Wherever a method is named below, the value is a machine-learned estimate of what it would give, not a calculation or measurement. Some random noise has been added.

Estimated interface segregation energy (lowest-energy interface site minus semiconductor bulk site) for an interface between a-Sc0.8Y0.2O1.5 and Si(100) containing Mg at a site normally held by Si (remark: an idealized interface; a learned potential made the glass) (estimated DFT (r2SCAN)): about -1.3 eV.
According to estimated DFT (r2SCAN), the interface segregation energy for substitutional Bi at the junction of Cr (bcc) and SiGe(110) (remark: an idealized interface) equals about -0.81 eV.
Estimated DFT (r2SCAN) energy of segregation (dopant at the optimal interface site minus dopant in the semiconductor) for the B interstitial at the buried interface of V2C-covered Si(100) (remark: an idealized interface): -3.7 eV.
The segregation energy per dopant atom for the B_Si substitutional defect at the interface between Mg2La and Si(111) (remark: an idealized interface), according to estimated DFT (r2SCAN), is -0.7 eV.
The best-site segregation energy for YSb on Ge(100) with one Se atom in place of a host Ge atom at the interface (remark: an idealized interface), according to estimated DFT (r2SCAN), is about -3.0 eV.
In this work, the bulk-to-interface segregation energy for the Nb5Si3 (relaxed from COD 1528784)/Ge(111) interface with Te at a site normally held by Ge (remark: an idealized interface) at the estimated DFT (r2SCAN) level is about -2.8 eV.
Density functional theory with estimated DFT (r2SCAN) puts the interfacial segregation energy (energy at the preferred interface site, taking the semiconductor interior as zero) for the Ta3Sn/Si(110) interface with the Fe interstitial (remark: an idealized interface) at -3.21 eV.
When one Zn atom in an interstitial position placed at the Ni2Si (Co2Si type)-on-Ge(111) interface (remark: an idealized interface) is treated with estimated DFT (r2SCAN), the bulk-to-interface segregation energy is -2.5 eV.
At the estimated DFT (r2SCAN) level, the segregation energy (minimum dopant energy over interface sites minus its energy within the semiconductor) for the YPt2/Si(110) interface with a single Ni interstitial (remark: an idealized interface) is about -1.3 eV.
